Estimates for ideal, clean interfaces

ML-r²SCAN+rVV10 gives NbAs(001)/PdCoO2(01-12) a work of separation W_sep of 3.8 J/m².

ML-r²SCAN+rVV10 gives Pb(111)/KAuO2(010) (remark: this method failed a lab check: work of separation) a work of separation W_sep of 0.2 J/m².

ML-r²SCAN+rVV10 predicts that ThN(100)/MnF2(100) (remark: this method failed a lab check: work of separation) has a work of separation W_sep of 1.7 J/m².

ML-r²SCAN+rVV10 gives Sm2O2S(0001)/PtS(100) a work of separation W_sep of 1.2 J/m².

ML-r²SCAN+rVV10 gives Sr3SnO(100)/Ni2B(211) a work of separation W_sep of 2.2 J/m².

ML-r²SCAN+rVV10 predicts that Fm-3m Pd(110) on R-3m SrNiF6(11-20) (remark: this method failed a lab check: work of separation) has a work of separation W_sep of 1.5 J/m².

ML-r²SCAN+rVV10 gives Zr5Ge3(0001)/Cs2Se3(110) (remark: this method failed a lab check: work of separation) a work of separation W_sep of 2.2 J/m².

ML-r²SCAN+rVV10 predicts that ZnO(10-10)/SrSe(100) has a work of separation W_sep of 0.9 J/m².

ML-r²SCAN+rVV10 gives Dy(10-10)/Li3N(10-10) (remark: this method failed a lab check: work of separation) a work of separation W_sep of 1.5 J/m².

ML-r²SCAN+rVV10 gives Fm-3m ScSe(100) on Pnma MoO3(100) (remark: this method failed a lab check: work of separation) a work of separation W_sep of 2.1 J/m².

ML-r²SCAN+rVV10 gives Fd-3m LaPt2(110) on R-3m RbSmSe2(10-14) (remark: this method failed a lab check: work of separation) a work of separation W_sep of 1.1 J/m².

ML-r²SCAN+rVV10 predicts that Im-3m Mo(100) on P-3m1 SrMg2As2(0001) (remark: this method failed a lab check: work of separation) has a work of separation W_sep of 2.3 J/m².